Surrogate-model predictions

Formula  Theory  Remark  Result
Mo (110) (Im-3m) on a PbBi₂S₄ (001) (Pnma) substrate  ML-predicted r²SCAN+rVV10  this method failed a lab check: work of separation  ideal work of separation (W_sep) 2.53 J/m^2
Fm-3m Rb2TeCl6(111) on P63mc InN(0001)A  ML-predicted r²SCAN+rVV10  -  ideal work of separation (W_sep) 0.71 J/m^2
P63mc CdS(0001)A on R-3m NaYS2(0001)  ML-predicted r²SCAN+rVV10  -  ideal work of separation (W_sep) 0.71 J/m^2
Ir₄Si₅ (001) (P2₁/m) on a Zn (0001) (P6₃/mmc) substrate  ML-predicted r²SCAN+rVV10  -  ideal work of separation (W_sep) 2.26 J/m^2
ZrTe (11-20) (P-6m2) on a SbI₃ (0001) (R-3) substrate  ML-predicted r²SCAN+rVV10  this method failed a lab check: work of separation  ideal work of separation (W_sep) 1.14 J/m^2
Rh(111) on LaScO3(010) (orthorhombic perovskite structure)  ML-predicted r²SCAN+rVV10  this method failed a lab check: a work of adhesion's change between two substrates  separation work 1.58 J/m^2
I4/mmm In(110) on Fm-3m Au(100)  ML-predicted r²SCAN+rVV10  -  ideal work of separation (W_sep) 2.04 J/m^2
R-3m PdCoO2(01-15) on Pnma NiSi(011)  ML-predicted r²SCAN+rVV10  -  ideal work of separation (W_sep) 3.35 J/m^2
LaSe (100) (Fm-3m) on a BaAg₂ (121) (Imma) substrate  ML-predicted r²SCAN+rVV10  -  ideal work of separation (W_sep) 0.93 J/m^2
Zr₅Al₃C (0001) (P6₃/mcm) on a Th₂N₂Te (101) (I4/mmm) substrate  ML-predicted r²SCAN+rVV10  this method failed a lab check: work of separation  ideal work of separation (W_sep) 1.88 J/m^2
NbIr₃ (100) (Pm-3m) on a ScGe₂ (010) (Cmcm) substrate  ML-predicted r²SCAN+rVV10  -  ideal work of separation (W_sep) 5.72 J/m^2
Cr₅B₃ (101) (I4/mcm) on a RbF (100) (Fm-3m) substrate  ML-predicted r²SCAN+rVV10  this method failed a lab check: work of separation  ideal work of separation (W_sep) 0.64 J/m^2
InAs (110) (F-43m) on a Ba₂ZrO₄ (001) (I4/mmm) substrate  ML-predicted r²SCAN+rVV10  -  ideal work of separation (W_sep) 0.57 J/m^2
NbGe₂ (0001) (P6₂22) on a TiRu (100) (Pm-3m) substrate  ML-predicted r²SCAN+rVV10  -  ideal work of separation (W_sep) 4.36 J/m^2
W (110) (Im-3m) on a Pd₁₆S₇ (110) (I-43m) substrate  ML-predicted r²SCAN+rVV10  -  ideal work of separation (W_sep) 4.25 J/m^2
NbRh₃ (110) (Pm-3m) on an AgTcO₄ (001) (I4₁/a) substrate  ML-predicted r²SCAN+rVV10  this method failed a lab check: work of separation  ideal work of separation (W_sep) 2.56 J/m^2
Co (0001) bonded to MgWO₄ (−111)  ML-predicted r²SCAN+rVV10  this method failed a lab check: a work of adhesion's change between two substrates  separation work 1.01 J/m^2
CaMoO₄ (101) (I4₁/a) on a SrZnF₄ (101) (I4₁/a) substrate  ML-predicted r²SCAN+rVV10  -  ideal work of separation (W_sep) 1.43 J/m^2
YB₂ (10-10) (P6/mmm) on a NiSb (10-11) (P6₃/mmc) substrate  ML-predicted r²SCAN+rVV10  -  ideal work of separation (W_sep) 3.58 J/m^2
MgSc₂S₄ (100) (Fd-3m) on a Cu₃NbS₄ (100) (P-43m) substrate  ML-predicted r²SCAN+rVV10  -  ideal work of separation (W_sep) 0.59 J/m^2
SrNbO₃ (010) (Pnma) on a C (100) (Fd-3m) substrate  ML-predicted r²SCAN+rVV10  this method failed a lab check: work of separation  ideal work of separation (W_sep) 4.01 J/m^2
Ir₂Si (001) (Pnma) on an AgLaOS (001) (P4/nmm) substrate  ML-predicted r²SCAN+rVV10  this method failed a lab check: work of separation  ideal work of separation (W_sep) 1.88 J/m^2
NiAl (110) bonded to WSi₂ (110)  ML-predicted r²SCAN+rVV10  this method has passed no lab check, and failed one on pairs that react  separation work 3.42 J/m^2
Na₂Se (110) (Fm-3m) on a CuAlSe₂ (110) (I-42d) substrate  ML-predicted r²SCAN+rVV10  -  ideal work of separation (W_sep) 0.59 J/m^2